compound; space group; method; elastic modulus (E) [GPa]
MoBaSeS4; P-1; ML-r2SCAN+rVV10; 33.5
BeGd2SrO5; Pna2_1; ML-r2SCAN+U; 183